At the ML-r2SCAN+U and HSE06 level, CaCoNdO6Ti [No. 7] shows a largest piezoelectric shear constant d of 4 pC/N. According to ML-r2SCAN meta-GGA, NaAlGeSe4 [I-4] has a largest piezoelectric shear constant d of 34 pC/N. According to ML-r2SCAN+U and HSE06, CaCoLaO6Ti [No. 7] has a largest piezoelectric shear constant d of 4 pC/N. According to ML-PBEsol+U, Cs6O14Ru3 [No. 143] has a largest piezoelectric shear constant d of 18 pC/N. At the ML-r2SCAN meta-GGA level, Ag2HgSiSe2S2 [Fmm2] shows a largest piezoelectric shear constant d of 27 pC/N. According to ML-r2SCAN+U and HSE06, BaLaMnO6Sn [No. 1] has a largest piezoelectric shear constant d of 4 pC/N. At the ML-r2SCAN meta-GGA level, Al2BaCaF10 [No. 109] shows a largest piezoelectric shear constant d of 7 pC/N. At the ML-r2SCAN meta-GGA level, Al3InCuAs5 [Cmm2] shows a largest piezoelectric shear constant d of 2.5 pC/N. According to ML-r2SCAN meta-GGA, AgAsO4Zn [No. 82] has a largest piezoelectric shear constant d of 32 pC/N. At the ML-r2SCAN meta-GGA level, Ag2S4TiZn [No. 82] shows a largest piezoelectric shear constant d of 17 pC/N. At the ML-r2SCAN meta-GGA level, BaMgO6SrW [No. 216] shows a largest piezoelectric shear constant d of 5 pC/N. According to ML-r2SCAN+rVV10 and r2SCAN, Cl2Mg [No. 122] has a largest piezoelectric shear constant d of 21 pC/N.